Properties predicted by machine learning for real and hypothetical materials (not simulated directly).

Within ML-r²SCAN with HSE06 band edges, oxygen on the fluorine site (O<sub>F</sub>) in orthorhombic BaF<sub>5</sub>Ga [P2<sub>1</sub>2<sub>1</sub>2<sub>1</sub>] (remark: further charges may be stable) is found to have a donor level (0/1+) above E<sub>v</sub> of 1.8 eV.
Within ML-r²SCAN with HSE06 band edges, arsenic on the silicon site (As<sub>Si</sub>) in Heusler Fe<sub>2</sub>SiTi (remark: further charges may be stable) is found to have a donor level (0/1+) above E<sub>v</sub> of 1.8 eV.
Within ML-HSE06, As on S's site in AgScP2S6 [P-31c] (remark: further charges may be stable) is found to have a donor level (0/1+) above E<sub>v</sub> of 0.5 eV.
Arsenic on the nitrogen site (As<sub>N</sub>) in orthorhombic Ba<sub>4</sub>MgN<sub>6</sub>Si<sub>2</sub> [Fddd] was studied in ML-r²SCAN with HSE06 band edges (remark: further charges may be stable), where its donor level (0/1+) above E<sub>v</sub> equals 0.5 eV.
Lanthanum on the cadmium site (La<sub>Cd</sub>) in rhombohedral CdHfO<sub>3</sub> [R-3] was studied in ML-r²SCAN with HSE06 band edges (remark: further charges may be stable), where its donor level (0/1+) above E<sub>v</sub> equals 4.5 eV.
Thulium on the strontium site (Tm<sub>Sr</sub>) in tetragonal CuFSeSr [P4/nmm] was studied in ML-HSE06 (remark: further charges may be stable; 4f levels left out), where its donor level (0/1+) above E<sub>v</sub> equals 2.2 eV.
Within ML-HSE06, Zn on N's site in V(N3)2 [P21/c] (remark: further charges may be stable) is found to have a donor level (0/1+) above E<sub>v</sub> of 1.4 eV.
Strontium on the silver site (Sr<sub>Ag</sub>) in orthorhombic Ag<sub>2</sub>BiSe<sub>4</sub>Tb [Cmm2] was studied in ML-r²SCAN with HSE06 band edges (remark: further charges may be stable; 4f levels left out), where its donor level (0/1+) above E<sub>v</sub> equals 1.0 eV.
Magnesium on the cadmium site (Mg<sub>Cd</sub>) in rhombohedral CdGaPS [R3m] was studied in ML-r²SCAN+rVV10 with HSE06 band edges (remark: further charges may be stable), where its donor level (0/1+) above E<sub>v</sub> equals 0.0 eV.
Within ML-HSE06, a vacant tellurium site (Va<sub>Te</sub>) in monoclinic AgRbTe<sub>3</sub>Zr [P2<sub>1</sub>/m] (remark: further charges may be stable) is found to have a donor level (0/1+) above E<sub>v</sub> of 0.4 eV.
Aluminum on the carbon site (Al<sub>C</sub>) in antifluorite CMg<sub>2</sub> was studied in ML-DD-RSH-CAM (remark: further charges may be stable), where its donor level (0/1+) above E<sub>v</sub> equals 0.8 eV.
Within ML-DD-RSH-CAM, iron on the zinc site (Fe<sub>Zn</sub>) in cubic ordered Cd<sub>0.25</sub>Zn<sub>0.75</sub>Se [P-43m] (remark: further charges may be stable) is found to have a donor level (0/1+) above E<sub>v</sub> of 0.9 eV.
Vanadium on the strontium site in double perovskite GaO<sub>6</sub>Sr<sub>2</sub>Ta [Fm-3m] was studied in ML-HSE06 (remark: further charges may be stable), where its donor level (0/1+) above E<sub>v</sub> equals 2.8 eV.
A vacant boron site (Va<sub>B</sub>) in monoclinic B<sub>4</sub>Ba<sub>2</sub>Er<sub>2</sub>O<sub>11</sub> [C2/c] was studied in ML-HSE06 (remark: further charges may be stable; 4f levels left out), where its donor level (0/1+) above E<sub>v</sub> equals 1.7 eV.
A vacant cesium site (Va<sub>Cs</sub>) in rhombohedral CsF<sub>3</sub>Pb [R3c] was studied in ML-HSE06 (remark: further charges may be stable), where its donor level (0/1+) above E<sub>v</sub> equals 0.3 eV.
Within ML-DD-RSH-CAM, arsenic on the silicon site (As<sub>Si</sub>) in monoclinic O<sub>2</sub>Si [C2/c] (remark: further charges may be stable) is found to have a donor level (0/1+) above E<sub>v</sub> of 6.5 eV.
Within ML-r²SCAN with HSE06 band edges, a hydrogen interstitial (H<sub>i</sub>) in trigonal ordered Mg<sub>0.125</sub>Cd<sub>0.875</sub>O [P3m1] (remark: further charges may be stable) is found to have a donor level (0/1+) above E<sub>v</sub> of 1.4 eV.
Within ML-HSE06, zinc on the sulfur site (Zn<sub>S</sub>) in monoclinic Cu<sub>2</sub>GeHgS<sub>3</sub>Te [Cm] (remark: further charges may be stable) is found to have a donor level (0/1+) above E<sub>v</sub> of 0.5 eV.
Within ML-HSE06, sulfur on the nitrogen site (S<sub>N</sub>) in orthorhombic C<sub>4</sub>HgN<sub>4</sub>Rb<sub>2</sub> [Imma] (remark: further charges may be stable) is found to have a donor level (0/1+) above E<sub>v</sub> of 3.1 eV.
Iodine on the selenium site (I<sub>Se</sub>) in orthorhombic Cs<sub>2</sub>Se<sub>3</sub> [Cmc2<sub>1</sub>] was studied in ML-DD-RSH-CAM (remark: further charges may be stable), where its donor level (0/1+) above E<sub>v</sub> equals 1.0 eV.
Within ML-HSE06, vanadium on the tantalum site in monoclinic LaO<sub>4</sub>Ta [C2/c] (remark: further charges may be stable) is found to have a donor level (0/1+) above E<sub>v</sub> of 0.9 eV.
P on O's site in Bi2ZnZrO6 [R3] was studied in ML-r²SCAN with HSE06 band edges (remark: further charges may be stable), where its donor level (0/1+) above E<sub>v</sub> equals 2.2 eV.
Fluorine on the oxygen site (F<sub>O</sub>) in rhombohedral Ga<sub>3</sub>O<sub>7</sub>P [R3m] was studied in ML-HSE06 (remark: further charges may be stable), where its donor level (0/1+) above E<sub>v</sub> equals 5.2 eV.
Within ML-HSE06, antisite germanium on the beryllium sublattice (Ge<sub>Be</sub>) in orthorhombic AsBeGeP [I2<sub>1</sub>2<sub>1</sub>2<sub>1</sub>] (remark: further charges may be stable) is found to have a donor level (0/1+) above E<sub>v</sub> of 1.4 eV.